C7H6N2O8 [C2] was studied in ML-r²SCAN+rVV10, where its mh* equals 7.4 m_e. In4TiSe2S6 [R3m] was studied in ML-r²SCAN+rVV10, where its mh* equals 1.20 m_e. Within ML-r²SCAN, Na3La2VS6 [C2/m] is found to have a mh* of 7.3 m_e. Within ML-r²SCAN+rVV10, Rb2CuCl5 [I4mm] is found to have a mh* of 2.42 m_e. Within ML-r²SCAN, zinc metasilicate [Pmm2] is found to have a mh* of 3.11 m_e. Ni2CrSbO6 [P2_1/c] was studied in ML-r²SCAN+U, where its mh* equals 5.3 m_e. C8H6RuPO4 [P-1] was studied in ML-r²SCAN+rVV10, where its mh* equals 15.0 m_e. Within ML-r²SCAN+U, CaCo(AsO4)(OH) [Pnma] is found to have a mh* of 6.2 m_e. Na2Mg(SeO4)2·2H2O [P-1] was studied in ML-r²SCAN, where its mh* equals 7.0 m_e. SrLa3GdAs3O14 [C2/c] was studied in ML-r²SCAN, where its mh* equals 12.6 m_e. Na2HgSiO4 [I-42m] was studied in ML-r²SCAN, where its mh* equals 2.77 m_e. Within ML-r²SCAN+rVV10, Cd2SnBr6 [I213] is found to have a mh* of 2.08 m_e. Within ML-r²SCAN+rVV10, KSiSe3 [P-1] is found to have a mh* of 1.36 m_e. Within ML-r²SCAN+rVV10, Rb2TaNiS4 [C2] is found to have a mh* of 8.6 m_e. Ca8Mn2Cu2SnO14 [P-1] was studied in ML-r²SCAN, where its mh* equals 6.3 m_e. Within ML-HSE06 with spin-orbit coupling where it matters, averaged at 300 K, over all directions, BaCuSeF [P4/nmm] is found to have a HSE06 mean hole effective mass mh* of 0.94 m_e. Within ML-r²SCAN+rVV10, KSr2InBr6 [R3] is found to have a mh* of 6.3 m_e. Zr3Ni3As4 [I-43d] was studied in ML-r²SCAN+rVV10, where its mh* equals 2.22 m_e. Mn7(HPO4)4(PO4)2 [P-1] was studied in ML-r²SCAN+U, where its mh* equals 14.8 m_e. KSrYS3 [C2/m] was studied in ML-r²SCAN, where its mh* equals 1.19 m_e. ordered Rb0.5K0.5Br [R-3m] was studied in ML-r²SCAN+rVV10, where its mh* equals 3.3 m_e. Within ML-r²SCAN+U, Fe9Re3O16 [P-1] is found to have a mh* of 10.8 m_e. NbW3(PO4)6 [P1] was studied in ML-r²SCAN, where its mh* equals 16.8 m_e. Within ML-r²SCAN+rVV10, cesium antimonide [P6_3/mmc] is found to have a mh* of 1.78 m_e. Within ML-r²SCAN+rVV10, AgGaCl5 [C2/c] is found to have a mh* of 4.4 m_e. Within ML-r²SCAN, K10Te2S3O20 [Fd-3m] is found to have a mh* of 18.8 m_e. Within ML-r²SCAN, Ag2Te4O11 [P-1] is found to have a mh* of 5.0 m_e. Nd3ScAl2O9 [P-3m1] was studied in ML-r²SCAN, where its mh* equals 1.57 m_e. C7H5Br2Nb2Re [P21/m] was studied in ML-r²SCAN+rVV10, where its mh* equals 4.3 m_e. Within ML-r²SCAN+U, CrGa6Cu2Pd3O20 [C2/c] is found to have a mh* of 6.5 m_e. FrRbVS3 [C2/m] was studied in ML-r²SCAN, where its mh* equals 7.6 m_e. CaLuGa3O7 [Cmm2] was studied in ML-r²SCAN, where its mh* equals 3.7 m_e.